Surrogate-model predictions

hexagonal Hf5Si3(10-10) on tetragonal MnF2(100) by estimated r2SCAN+rVV10 (remark: this method failed a lab check: work of separation) -> work of separation 2.52 J/m²
Pm-3m HoHg(111) on P63/mmc Os(10-11) by estimated r2SCAN+rVV10 -> work of separation 3.79 J/m²
olivine-type BeAl2O4(100) on tetragonal AgAlSe2(110) by estimated r2SCAN+rVV10 -> work of separation 1.96 J/m²
tetragonal NaMgAs(101) on tetragonal BiOCl(001) by estimated r2SCAN+rVV10 -> work of separation 0.38 J/m²